According to ML-r2SCAN meta-GGA, a ScHOs(013) slab (space group Imma) has a workfunction of 3.87 eV. According to ML-r2SCAN meta-GGA, an isolated Sn impurity in tungsten (W) has a solution energy relative to the elemental solute of 1.84 eV. According to ML-DFT (PBEsol), La4Ge2Te (space group I-42d) has a shear modulus of elasticity of 26.7 GPa. According to ML-r2SCAN meta-GGA, a crystalline W3Al gate electrode on a-Al2O3 (remark: a learned potential made the glass) has a work of adhesion W_ad for rigid separation of 2.42 J/m². At the ML-r2SCAN+U and HSE06 level, YMgMnCoO6 (space group P2_1/c) shows a low-frequency dielectric constant of 15.2. According to ML-HSE06 hybrid DFT, Ti2SiAg3TeS7 (space group P2_1/m) has a predicted E_g of 0.00 eV. According to ML-r2SCAN+rVV10 with HSE06 band edges, Sn on As's site in CdInAsS (space group R3m) (in the growth that favours it most) (remark: further charges may be stable) has a defect formation enthalpy with the Fermi energy at midgap of 1.26 eV. At the ML-r2SCAN meta-GGA level, Y4Si3H4Cl4F10 (space group C2/m) shows a predicted E_g of 2.46 eV. At the ML-r2SCAN with HSE06 band edges level, a PdSn/O-terminated diamond(111) stack (remark: this method failed a lab check) shows an n-type SBH of 4.17 eV. At the ML-r2SCAN+rVV10 level, the Pm-3m BaSnO3(100)/P4/mmm TaRu(101) interface, coincidence cell 3 (remark: this method failed a lab check) shows a work of separation (WoS) of 3.37 J/m². At the ML-r2SCAN with HSE06 band edges level, a gallium-for-tin substitution (GaSn) in strontium stannate (SrSnO3) (space group I4/mcm) (remark: further charges may be stable) shows a (+1/0) donor level above the valence band of 0.75 eV. At the ML-r2SCAN+rVV10 level, amorphous Al0.62Si0.38O0.709N0.654 (remark: a learned potential made the glass) shows a mass density (ρ) of 3.02 g/cm3. According to ML-r2SCAN on a learned potential's paths, migration of the magnesium vacancy in magnesium germanium arsenide (MgGeAs2) (space group I-42d) (ion charge: 2, path: the easiest) has a migration energy barrier of 0.68 eV. At the ML-r2SCAN with HSE06's shift level, amorphous Ti43Si28P18Co11 oxide (remark: a learned potential made the glass; this method failed a lab check) shows a predicted E_g (Tauc) of 4.34 eV. At the ML-r2SCAN+U level, Sc2VO5 (space group Pna2_1) (at a temperature of 300 K) shows a phonon thermal conductivity of the isotopically pure crystal of 6.3 W/m·K. According to ML-r2SCAN meta-GGA, a KErW2Se8(110) slab (space group C2/c) has a surface energy γ of 0.15 J/m². At the ML-r2SCAN meta-GGA level, ZrTiSn4Cl8F8 (space group P-3m1) shows a hole mass of 1.46 mₑ. At the ML-HSE06 + SOC level, the Ga0.71875Ge0.28125–SiSn (3.125% Sn) heterointerface, strained to InP (001) (remark: this method failed a lab check) shows an E_c(second layer) - E_c(first layer) of -0.33 eV. At the ML-r2SCAN meta-GGA level, Zn3Ge5Re4O6N10 (space group Cm) shows a r2SCAN electronic dielectric constant of 6.89. According to ML-r2SCAN+rVV10 with HSE06 band edges, the SnO2-terminated BaSnO3(001)/Fe(110) interface has an n-type SBH of -0.39 eV. According to ML-r2SCAN+rVV10, MgCd2Te3 (space group Imm2) (temperature: 300) has a r2SCAN-BTE orientationally averaged lattice thermal conductivity at room temperature in the isotopically pure limit of 4.5 W/m·K. According to ML-r2SCAN+U, samarium tantalate (SmTaO4) (space group P2_1/c) (remark: 4f levels left out) has a predicted E_g of 4.13 eV. According to ML-HSE06 hybrid DFT, a GeSbAsO6(10-11) slab (space group P3) (from the bulk band edges) has an ionization energy of 7.06 eV. According to ML-PBEsol + SOC, TiZr3 (space group P1) has an electrical resistivity at 300 K of 95 μΩ·cm. According to ML-r2SCAN meta-GGA, HfScFeRh4 (space group P2) has a shear modulus of elasticity of 71 GPa. At the ML-r2SCAN+D3 level, amorphous Ga15Bi11Te9Se65 (at.%) (remark: a learned potential made the glass) shows a form. energy of -0.25 eV atom⁻¹. According to ML-r2SCAN meta-GGA, NiV3Al6 (space group P-1) has a formation energy per atom of -0.31 eV atom⁻¹. At the ML-r2SCAN meta-GGA level, the (2-21) surface of La8Sc7BiO24 (space group P-1) shows a surface energy γ of 1.14 J/m². At the ML-r2SCAN+rVV10 level, amorphous (SiO2)0.757(Al2O3)0.13(CaO)0.113 (remark: a learned potential made the glass) shows a Young's modulus (Y) of 73 GPa. At the ML-r2SCAN+rVV10 level, the (201) surface of ThV3Sb4 (space group Cmmm) shows a workfunction of 4.18 eV. According to ML-r2SCAN meta-GGA, NbCo3Tc10Au4 (space group P-6) has a formation energy per atom of 0.09 eV atom⁻¹. According to ML-r2SCAN+rVV10 with HSE06 band edges, the monolayer SnS2/VTe2 interface (remark: this method failed a lab check) has an n-type SBH of 0.26 eV.